intermetallic MgZrFe2Bi2 (I-42d) / ML-DFT-r2SCAN / predicted smallest direct gap: 0.57 eV